Formula	Space group	Theory	Energy of sulfur adsorption with the regularized-restored SCAN (r²SCAN) functional [eV]
(110) Te₃Al surface	Pm3̄m	ML-r2SCAN	-0.05